Estimates from a network trained on simulations for materials that may not exist

Q: What does ML-DFT (r2SCAN) give for TlAs₄F₁₃ (space group I4̄, #82)?
A: The incompressibility is 12.4 GPa.

Q: What does ML-r²SCAN+rVV10 give for Sr₃ZnSe₄ (space group P4̄3m, #215)?
A: The incompressibility is 37.4 GPa.